Estimated by a model fitted to DFT

crystal & space group & case & method & remark & transition level below conduction band (+2/0) [eV] \\
\hline
4H-SiC & P63mc & nearest-neighbor pair of interstitial K and interstitial H & ML-predicted HSE06 & shallow levels aren't counted & 1.81 \\